Surrogate-model predictions

We ran ML-predicted r²SCAN+rVV10 on orthorhombic Ir3Si4(100) grown on orthorhombic Sr3As4(010) (remark: this method failed a lab check: work of separation) and found that its W_sep is 1.4 J/m^2. We ran ML-predicted r²SCAN+rVV10 on cubic InP(111)A grown on rhombohedral Sr2NI(0001) and found that its W_sep is 0.6 J/m^2. When B2 TiTc(111) grown on tetragonal CuAl2(110) is calculated with ML-predicted r²SCAN+rVV10, the W_sep is 4.3 J/m^2. When tetragonal Ba3In2O6(001) grown on defect chalcopyrite ZnIn2Se4(100) is calculated with ML-predicted r²SCAN+rVV10, the W_sep is 0.3 J/m^2. We ran ML-predicted r²SCAN+rVV10 on Ir(111)/ScB2(10−11) (remark: this method has passed no lab check, and failed one on pairs that react) and found that its W_sep is 4.2 J/m^2. When TiAl(101)/RhSi(001) is calculated with ML-predicted r²SCAN+rVV10 (remark: this method has passed no lab check, and failed one on pairs that react), the W_sep is 3.5 J/m^2. When hexagonal YCu5(10-10) grown on cubic AuZn(100) is calculated with ML-predicted r²SCAN+rVV10, the W_sep is 3 J/m^2. When Fm-3m Mg2Sn(111) on R3m Sb2TeSe2(0001) is calculated with ML-predicted r²SCAN+rVV10, the W_sep is 0.5 J/m^2. We ran ML-predicted r²SCAN+rVV10 on orthorhombic NiSi(111) grown on hexagonal TaS2(0001) and found that its W_sep is 1.7 J/m^2. We ran ML-predicted r²SCAN+rVV10 on hexagonal LiPd(10-11) grown on orthorhombic BaCu2Se2(001) (remark: this method failed a lab check: work of separation) and found that its W_sep is 2.2 J/m^2. We ran ML-predicted r²SCAN+rVV10 on hexagonal YCu5(10-10) grown on tetragonal PtS(110) (remark: this method failed a lab check: work of separation) and found that its W_sep is 3.4 J/m^2. When K(110)/Nb2O5(110) is calculated with ML-predicted r²SCAN+rVV10 (remark: this method failed a lab check: a work of adhesion's change between two substrates), the W_sep is 1.4 J/m^2. We ran ML-predicted r²SCAN+rVV10 on cubic HfW2(100) grown on cubic LuMg(100) and found that its W_sep is 3.9 J/m^2. We ran ML-predicted r²SCAN+rVV10 on orthorhombic FeAl6(100) grown on trigonal SrMg2As2(10-11) (remark: this method failed a lab check: work of separation) and found that its W_sep is 0.9 J/m^2. We ran ML-predicted r²SCAN+rVV10 on cubic TaN(100) grown on tetragonal TiH2(101) and found that its W_sep is 2.2 J/m^2. We ran ML-predicted r²SCAN+rVV10 on P-421m AgYTe2(101) on P-3m1 La2O2S(0001) and found that its W_sep is 0.7 J/m^2.